ML estimates for real and hypothetical materials.

We ran ML-r²SCAN on ordered OsSn0.5Si1.5 (space group C222_1, orthorhombic) and found that its static k value is 48.9.